Estimated by a model fitted to DFT

* hexagonal La2O3 (space group P-3m1), Ga on the La sublattice as a nearest neighbour of the Sn-on-La substitution: surrogate HSE06 (remark: shallow levels aren't counted) E_C − ε(+1/-1) 1.7 eV
* zinc-blende ZnS, Si_S-Si_Zn pair: ML-predicted HSE06 (remark: shallow levels aren't counted) ε(+2/+1) referenced to the valence band edge 0.66 eV
* diamond cubic Si (space group Fd-3m), interstitial H next to interstitial Ni: estimated HSE06 binding energy (Fermi level at mid-gap) 0.26 eV
* w-AlN, K_i-Ni_i pair: estimated HSE06 (remark: shallow levels aren't counted) position of the +1/0 level above the VBM 4.84 eV
* TiO2 (space group P42/mnm), migration of interstitial cobalt, rutile, charge +1: surrogate HSE06 activation energy for migration 0.73 eV
* wurtzite GaN (space group P63mc), single Ni interstitial and the Y-on-Ga substitution on neighbouring sites: ML-HSE06 equilibrium binding energy at the conduction band's bottom 0.21 eV
* bixbyite In2O3, nearest-neighbor pair of sulfur substituting for oxygen and germanium on the indium site: ML-estimated HSE06 (remark: shallow levels aren't counted) ε(+3/+1) above the valence band maximum 1.32 eV
* InGaZnO4 (space group P2/m), complex of substitutional Zr on the In sublattice and an O interstitial, an ordered alloy: ML-HSE06 Fermi-level-dependent binding energy at the conduction band's bottom 1.18 eV
* β-Ga2O3, strontium atom occupying a gallium site beside hafnium at a gallium site: ML-estimated HSE06 complex binding energy with E_F at the conduction band's bottom 0.5 eV
* CaF2, mobile interstitial Sn, q = +4, fluorite-type: ML-estimated r2SCAN hopping barrier for long-range diffusion 2.83 eV
* HfO2 (space group Pca21), complex of substitutional Mo on the Hf sublattice and the Hf vacancy: estimated HSE06 binding energy (positive if they attract) (Mo_Hf(+2) + v_Hf(0) → Mo_Hf–v_Hf(+2)) 0.18 eV
* rhombohedral perovskite LaAlO3, O vacancy and I occupying one O site on neighbouring sites: ML-predicted HSE06 binding energy (positive if they attract) (Fermi level at the conduction band's bottom) 0.72 eV
* diamond-cubic Ge (space group Fd-3m), K_i-N_i pair: estimated HSE06 (remark: shallow levels aren't counted) ε(+1/0) measured down from the conduction band edge 0.59 eV
* C (space group Fd-3m), germanium on the carbon site paired with an I_C substitution: ML-predicted HSE06 (remark: shallow levels aren't counted) energy of the +1/0 transition above the valence band top 3.56 eV
* hexagonal BN, Cd on the B sublattice immediately neighbouring the P_B substitutional defect: surrogate HSE06 binding energy (positive if they attract) (Cd_B(-1) + P_B(+1) → Cd_B–P_B(0)) 1.46 eV
* Al2O3 (space group R-3c), Zn migration by the interstitial mechanism, corundum, charge 0: estimated r2SCAN activation energy for migration 1.52 eV